Machine-learning estimates, not calculations

estimated r²SCAN+rVV10 predicts that a Cd (0001)/SrCl2 (110) stack (remark: this method failed a lab check: work of separation) has a work of separation of 0.34 J/m².
estimated r²SCAN+rVV10 gives P212121 Ag2GeO3(001) on P4/mbm KAlF4(001) a work of separation of 0.21 J/m².
estimated r²SCAN+rVV10 predicts that a LaOF (100)/LaYO3 (100) stack has a work of separation of 1.34 J/m².
estimated r²SCAN+rVV10 predicts that Im-3m Mo(111) on P-3m1 Ti2O(0001) has a work of separation of 4.94 J/m².
estimated r²SCAN+rVV10 predicts that a Li3Sb (110)/MgSe (100) stack has a work of separation of 0.54 J/m².
estimated r²SCAN+rVV10 predicts that Ti (0001) deposited on N-terminated ε-Fe2N-type Ta2N (11−21) (remark: this method has passed no lab check, and failed one on pairs that react) has a work of separation of 4.47 J/m².
estimated r²SCAN+rVV10 predicts that a Mo3Ge (100)/Nb (100) stack has a work of separation of 4.61 J/m².
estimated r²SCAN+rVV10 predicts that a Cr (100)/LiZnN (110) stack (remark: this method failed a lab check: work of separation) has a work of separation of 2.41 J/m².
estimated r²SCAN+rVV10 predicts that a RuAl (100)/NaRhO2 (0001) stack (remark: this method failed a lab check: work of separation) has a work of separation of 1.29 J/m².
estimated r²SCAN+rVV10 predicts that La (001) deposited on Co2Si-type Ni2Si (101) (remark: this method has passed no lab check, and failed one on pairs that react) has a work of separation of 3.18 J/m².
estimated r²SCAN+rVV10 gives an YIr2 (110)/CoSi (100) stack a work of separation of 4.27 J/m².
estimated r²SCAN+rVV10 gives a TiAlN2 (001) [rock salt (100)]/Y3Ge5 (001) stack a work of separation of 2.4 J/m².
estimated r²SCAN+rVV10 gives a Fe3Al (111)/AgYTe2 (101) stack (remark: this method failed a lab check: work of separation) a work of separation of 1.46 J/m².
estimated r²SCAN+rVV10 predicts that a V3Sn (100)/Co2AlSi2 (11-20) stack has a work of separation of 3.37 J/m².
estimated r²SCAN+rVV10 gives an YGe (111)/LiPd (0001) stack a work of separation of 2.65 J/m².
estimated r²SCAN+rVV10 gives a Mo5Si3 (110)/CaNb2O4 (011) stack (remark: this method failed a lab check: work of separation) a work of separation of 2.63 J/m².
estimated r²SCAN+rVV10 predicts that a Ti3InN (110)/Pt (111) stack has a work of separation of 5.7 J/m².
estimated r²SCAN+rVV10 predicts that a Nb3Ge (111)/FeAl6 (001) stack has a work of separation of 3.87 J/m².
estimated r²SCAN+rVV10 predicts that a ZrTe3 (001)/SrMg (100) stack has a work of separation of 1.55 J/m².
estimated r²SCAN+rVV10 gives a Na4OI2 (001)/TaON (11-1) stack a work of separation of 0.32 J/m².
estimated r²SCAN+rVV10 gives a NiGe (001)/ZrGe2 (021) stack a work of separation of 1.92 J/m².
estimated r²SCAN+rVV10 gives a PdTe2 (0001)/Hf (10-10) stack a work of separation of 2.69 J/m².
estimated r²SCAN+rVV10 gives a W2C (111)/LuPd (110) stack a work of separation of 3.35 J/m².
estimated r²SCAN+rVV10 predicts that I4/mmm La2BiO2(103) on Pm-3m PrCd(110) has a work of separation of 1.35 J/m².
estimated r²SCAN+rVV10 gives K (110) deposited on S-terminated 211 MAX-type Ti2SC (0001) (remark: this method has passed no lab check, and failed one on pairs that react) a work of separation of 1.47 J/m².
estimated r²SCAN+rVV10 predicts that a VB (010)/CoGa (110) stack has a work of separation of 4.27 J/m².
estimated r²SCAN+rVV10 predicts that P6/mmm ScB2(11-20) on Pbca PdS2(001) (remark: this method failed a lab check: work of separation) has a work of separation of 2 J/m².
estimated r²SCAN+rVV10 predicts that a TbMg (110)/hexagonal CdSe (11-20) stack (remark: this method failed a lab check: work of separation) has a work of separation of 1.54 J/m².
estimated r²SCAN+rVV10 gives a Ga2S3 (010)/cubic ZrO2 (111) stack a work of separation of 0.52 J/m².
estimated r²SCAN+rVV10 predicts that Pt3Sn (111) deposited on Al2O3 (01−12) (corundum type) (remark: this method failed a lab check: a work of adhesion's change between two substrates) has a work of separation of 1.14 J/m².
estimated r²SCAN+rVV10 predicts that Pm-3m TmTl(110) on Pm-3m CoAl(110) has a work of separation of 2.7 J/m².
estimated r²SCAN+rVV10 gives a Mo3Ge (110)/SrTl (111) stack a work of separation of 2.49 J/m².